orthorhombic MnPbBaSe3 in Cmcm, no. 63
functional: ML-r²SCAN+rVV10
hole mass: 1.10 m_0

monoclinic Sr5As2Cl2O9 in P2_1, no. 4
functional: ML-DFT-r2SCAN
hole mass: 14.1 m_0

tetragonal Cu2Na2CsSb3Se8 in I-42m, no. 121
functional: ML-r²SCAN+rVV10
hole mass: 1.56 m_0

tetragonal Ca2Na2Cl3F3 in P-4, no. 81
functional: ML-DFT-r2SCAN
hole mass: 4.7 m_0

tetragonal AlGa2As3Pb3O15 in I4_1/acd, no. 142
functional: ML-DFT-r2SCAN
hole mass: 3.5 m_0

monoclinic FeV3Ta6Cs2O15 in C2, no. 5
functional: ML-r²SCAN+U
hole mass: 5.7 m_0

monoclinic Rb5IF4 in C2/m, no. 12
functional: ML-r²SCAN+rVV10
hole mass: 2.59 m_0

tetragonal Zr2N2Te in P4_2/nmc, no. 137, carriers: holes
functional: ML-HSE06 with spin-orbit coupling where it matters, averaged at 300 K, over all directions
avg. mh* at the HSE06 level: 0.40 m_0

monoclinic Cu7NpTb7S16 in P2_1/c, no. 14
functional: ML-r²SCAN+rVV10
hole mass: 1.94 m_0

rhombohedral SrSiSe3O12 in R3c, no. 161
functional: ML-DFT-r2SCAN
hole mass: 8.1 m_0

triclinic C4H6PtO6 in P-1, no. 2
functional: ML-r²SCAN+rVV10
hole mass: 4.8 m_0

AgSbF4 in I41md
functional: ML-DFT-r2SCAN
hole mass: 2.94 m_0

Si16H11Ta2OP in P-1
functional: ML-r²SCAN+rVV10
hole mass: 1.52 m_0

tetragonal potassium copper trichloride in P4_2/mbc, no. 135
functional: ML-r²SCAN+U+rVV10
hole mass: 1.91 m_0

monoclinic Mn5CaSrBaO12 in P2_1, no. 4
functional: ML-r²SCAN+U
hole mass: 4.1 m_0

La2NdAsO7 in P21/m
functional: ML-r²SCAN+rVV10, averaged at 300 K
⟨mh*⟩: 2.81 m_0

orthorhombic Bi4SnCd2HfO12 in Aea2, no. 41
functional: ML-DFT-r2SCAN
hole mass: 2.58 m_0

K3Nd2BeGa5Se6O31 in P-1
functional: ML-DFT-r2SCAN
hole mass: 12.3 m_0

hexagonal FeLiBr3 in P-6m2, no. 187
functional: ML-r²SCAN+rVV10
hole mass: 6.3 m_0

triclinic In2U3Na6Rb4Br30 in P-1, no. 2
functional: ML-r²SCAN+U+rVV10
hole mass: 12.0 m_0

GaC2O4·3H2O in P-1
functional: ML-r²SCAN+rVV10
hole mass: 11.3 m_0

Li3Sc2VO6 in P-1
functional: ML-r²SCAN+U
hole mass: 14.0 m_0

TlNHgCl6 in C2
functional: ML-r²SCAN+U+rVV10
hole mass: 2.93 m_0

triclinic Cd2NbV3As6O24 in P1, no. 1
functional: ML-r²SCAN+U
hole mass: 25.7 m_0